Surrogate-model predictions

Task: estimate the ML-r2SCAN+rVV10 result for a Nb₆C₅(111̄)/Ta₂N(101̄0) junction.
Answer: work of separation 4.35 J/m²

Q: What does ML-r2SCAN+rVV10 give for a PdCu₃(110)/Ti₅Si₃(101̄0) junction?
A: The work of separation is 4.16 J/m².

Task: estimate the ML-r2SCAN+rVV10 result for a NbGa₃(001)/YCuS₂(100) junction (remark: this method failed a lab check: work of separation).
Answer: work of separation 1.15 J/m²

Q: What does ML-r2SCAN+rVV10 give for a RbCaF₃(100)/RbLaS₂(101̄4) junction?
A: The work of separation is 0.84 J/m².

Task: estimate the ML-r2SCAN+rVV10 result for a MoSi₂(001)/TaGe₂(0001) junction.
Answer: work of separation 2.79 J/m²

Task: estimate the ML-r2SCAN+rVV10 result for a RuAl₂(001)/ThO₂(111) junction.
Answer: work of separation 1.03 J/m²

Task: estimate the ML-r2SCAN+rVV10 result for a Pt₂Te₃(0001)/ErAs(100) junction.
Answer: work of separation 0.55 J/m²

Q: What does ML-r2SCAN+rVV10 give for P63/mmc Os(10-11) on Pnma Sr2Si(001) (remark: this method failed a lab check: work of separation)?
A: The work of separation is 2.98 J/m².

Q: What does ML-r2SCAN+rVV10 give for a CoPt(101)/SrV₂O₆(100) junction (remark: this method failed a lab check: work of separation)?
A: The work of separation is 0.54 J/m².

Task: estimate the ML-r2SCAN+rVV10 result for a rhombohedral LaAlO₃(112̄0)/tetragonal ZrO₂(001) junction.
Answer: work of separation 1.63 J/m²

Task: estimate the ML-r2SCAN+rVV10 result for a Pt(100)/NbAs(103) junction.
Answer: work of separation 3.62 J/m²

Task: estimate the ML-r2SCAN+rVV10 result for Pb(001) deposited on SiC(110) (zinc blende type) (remark: this method failed its lab check).
Answer: work of separation 1.38 J/m²

Q: What does ML-r2SCAN+rVV10 give for a ZrRu(110)/IrGe₄(101̄1) junction?
A: The work of separation is 3.27 J/m².

Q: What does ML-r2SCAN+rVV10 give for Pm-3m LaCd(100) on Fd-3m Si(111) (remark: this method failed a lab check: work of separation)?
A: The work of separation is 3.12 J/m².

Q: What does ML-r2SCAN+rVV10 give for a PtTe₂(0001)/Al₄C₃(0001) junction (remark: this method failed a lab check: work of separation)?
A: The work of separation is 0.46 J/m².

Q: What does ML-r2SCAN+rVV10 give for R3m NiS(11-20) on R-3c Zr3O(10-11)?
A: The work of separation is 3.99 J/m².

Q: What does ML-r2SCAN+rVV10 give for a FeB(110)/Sr₂TiO₄(001) junction (remark: this method failed a lab check: work of separation)?
A: The work of separation is 1.39 J/m².

Q: What does ML-r2SCAN+rVV10 give for a ScS(100)/Cu₃VS₄(110) junction (remark: this method failed a lab check: work of separation)?
A: The work of separation is 0.81 J/m².

Q: What does ML-r2SCAN+rVV10 give for I4/m Ti5Te4(110) on R-3 SbI3(10-11) (remark: this method failed a lab check: work of separation)?
A: The work of separation is 0.46 J/m².

Q: What does ML-r2SCAN+rVV10 give for a Ta₂Te₃(201̄)/NaYS₂(0001) junction (remark: this method failed a lab check: work of separation)?
A: The work of separation is 0.34 J/m².

Task: estimate the ML-r2SCAN+rVV10 result for a Mo₂B(101)/LaCu₂(0001) junction.
Answer: work of separation 3.9 J/m²

Task: estimate the ML-r2SCAN+rVV10 result for a SrPd₅(101̄0)/CuAu(110) junction.
Answer: work of separation 2.92 J/m²

Task: estimate the ML-r2SCAN+rVV10 result for a Ge₃N₄(101̄0)/KH(100) junction.
Answer: work of separation 1.63 J/m²

Task: estimate the ML-r2SCAN+rVV10 result for an Al(110)/LaCuOSe(100) junction (remark: this method failed a lab check: work of separation).
Answer: work of separation 1.47 J/m²

Task: estimate the ML-r2SCAN+rVV10 result for a rhombohedral CuAlO₂(011̄2)/UO₃(110) junction.
Answer: work of separation 1.16 J/m²

Task: estimate the ML-r2SCAN+rVV10 result for a SrRuO₃(010)/InGa₃N₄(010) [wurtzite (11-20)] junction (remark: this method failed a lab check: work of separation).
Answer: work of separation 2.78 J/m²

Q: What does ML-r2SCAN+rVV10 give for I4/mmm TiGa3(001) on P21/m HfS3(001) (remark: this method failed a lab check: work of separation)?
A: The work of separation is 1.41 J/m².

Q: What does ML-r2SCAN+rVV10 give for a Cu(100)/PbS(100) junction (remark: this method failed a lab check: work of separation)?
A: The work of separation is 1.42 J/m².

Task: estimate the ML-r2SCAN+rVV10 result for a GaSe(0001) [P6₃/mmc]/NiTiO₃(0001) junction.
Answer: work of separation 0.52 J/m²

Q: What does ML-r2SCAN+rVV10 give for Cmc21 Bi2GeO5(110) on Pm-3m TlBr(100)?
A: The work of separation is 0.45 J/m².

Q: What does ML-r2SCAN+rVV10 give for I4/mcm Mo5Si3(101) on I4/m Ti5Se4(100)?
A: The work of separation is 1.7 J/m².

Task: estimate the ML-r2SCAN+rVV10 result for an YPt₂(110)/Zr₅Te₄(100) junction.
Answer: work of separation 1.4 J/m²